# A fitted model's guesses for materials that may not exist

When melt-quenched amorphous Zr<sub>0.4</sub>Bi<sub>0.38</sub>Mg<sub>0.22</sub>O<sub>x</sub> is calculated with ML-r2SCAN with HSE06's shift (remark: a learned potential made the glass; this method failed a lab check), the estimated Tauc gap energy E<sub>T</sub> is 3.7 eV.

We ran ML-r2SCAN+rVV10 on melt-quenched amorphous As–Sb–Te (33 at.% As, 16 at.% Sb and 51 at.% Te) (remark: a learned potential made the glass) and found that its formation energy E<sub>f</sub> is 0.1 eV atom⁻¹.

We ran ML-r2SCAN on NiGeO3 in Pnma and found that its electronic contribution to the dielectric constant is 4.5.

When monoclinic lanthanum oxide LaO<sub>2</sub> in C2/m (temp. 300 K) is calculated with ML-r2SCAN, the κ<sub>L</sub> (isotopically pure) is 9 W/m-K.

When a film of P-6m2 MoC(11-20) on Fm-3m PbF<sub>2</sub>(110) is calculated with ML-r2SCAN+rVV10 (remark: this method failed a lab check), the interface separation energy is 1.3 J/m^2.

When Y0.5Bi0.5GaO3/PbTiO3 on SrTiO3(001) is calculated with an ML model of a dielectric-dependent hybrid + spin-orbit coupling (remark: this method failed a lab check), the CBO (PbTiO<sub>3</sub> relative to Y<sub>0.5</sub>Bi<sub>0.5</sub>GaO<sub>3</sub>) is -1.6 eV.

When monoclinic Ta<sub>2</sub>AlSiNO in C2 is calculated with ML-r2SCAN, the elastic shear modulus is 126 GPa.

When melt-quenched amorphous Ta-Y-Si-O-N (cation ratio Ta:Y:Si = 43:31:26, N/(N+O) = 0.28) is calculated with ML-r2SCAN+rVV10 (remark: a learned potential made the glass), the gravimetric density is 6.4 g/cc.

When rhombohedral LiZn<sub>3</sub>Cd<sub>3</sub>CoC<sub>4</sub>O<sub>10</sub> (0001) in R3m is calculated with ML-r2SCAN, the VBM depth below vacuum is 4.7 eV.

We ran ML-r2SCAN+rVV10 on melt-quenched amorphous Te-B-Al-O-N (cation ratio Te:B:Al = 64:23:13, N/(N+O) = 0.36) (remark: a learned potential made the glass) and found that its formation energy E<sub>f</sub> is -1.2 eV atom⁻¹.

We ran ML-r2SCAN on tetragonal yttrium molybdenum nitride Y<sub>3</sub>Mo<sub>2</sub>N<sub>6</sub> (0 0 1) in I4/mmm and found that its γ<sub>surf</sub> is 1.2 J/m^2.

We ran ML-r2SCAN on tetragonal Y<sub>2</sub>Ni<sub>2</sub>RhIrAl<sub>2</sub> in P-4m2 and found that its elastic shear modulus is 44 GPa.